Approximate values from a learned model.

(110) ScBi₁₅Br₄₈ surface (No. 8) by ML-r²SCAN+rVV10 => surface energy γ 0.19 J m-2
Zr₂Ti₃Rh (No. 166) by ML-r²SCAN => predicted band gap 0.00 eV
NiCoNb4O12 (P2/m) by ML-r²SCAN => predicted band gap 1.28 eV
1L arsenene contacted by Pt (111) by ML-r²SCAN+rVV10 => unrelaxed work of separation W_sep 1.91 J m-2
SrNb₂O₆ (No. 60), Cl substitutional on O (ClO) by ML-r²SCAN with HSE06 band edges (remark: further charges may be stable) => (+/0) CTL above the VBM 3.93 eV
Na₂CeYTe₄ (No. 10) by ML-HSE => predicted band gap 2.18 eV
ZrIn₄Ni₂Sn₃ (No. 216) by ML-r²SCAN => formation energy per atom -0.14 eV per atom
(210) Ca₂SiO₄ surface (No. 62) by ML-r²SCAN => ionization potential 5.36 eV